Neural-network predictions for known or invented materials:

We ran ML-r2SCAN meta-GGA on Dy2O2CN2 in P-3m1 and found that its lattice vibrational free energy at 600 K is -29 meV atom⁻¹.